# Output of a DFT surrogate for known or invented materials (not calculations)

ML-r²SCAN+U gives monoclinic TiBaF₅ (space group C2/c) a C11 of 126 GPa.
ML-r²SCAN predicts that Li6Ag4P5O15F5 (space group R-3) has a S-wave velocity V_S of 2.20 km/s.
ML-r²SCAN predicts that EuRh2As2 (space group I4/mmm) has a Debye temperature (Θ_D) of 260 K.
ML-r²SCAN gives monoclinic In₂CaHo₂ (space group C2/m) a density of 6.93 g/cm³.